| crystal | space group | functional | separation of the two highest valence bands in the VBM spin channel [eV] |
|---|---|---|---|
| C10H9CuN3O6AsCr | P-1 | ML-r2SCAN+rVV10 | 0.056 |
| TlCrAs2S7 | C2 | ML-DFT (r2SCAN) | 0.066 |
| Pr3IrO7 | Cmcm | ML-DFT (r2SCAN) | 0.004 |
| RbCaNiP2Se4S4 | C2/m | ML-r2SCAN+rVV10 | 0.093 |
| CsBePuSe3 | Cmcm | ML-r2SCAN+rVV10 | 0.057 |
| Rb3Pa2UAs6 | C2/m | ML-r2SCAN+rVV10 | 0.034 |
| HoCrUS6 | P-31c | ML-r2SCAN+U | 0.006 |
| Bi2CoSnO6 | P21/c | ML-r2SCAN+U | 0.002 |
| CsCuGaF6 | Imma | ML-DFT (r2SCAN) | 0.647 |
| PdCrO3 | R-3 | ML-r2SCAN+U | 0.008 |
| Li2MgNpS4 | P2/m | ML-DFT (r2SCAN) | 0.120 |
| CoP3O9 | P212121 | ML-DFT (r2SCAN) | 0.001 |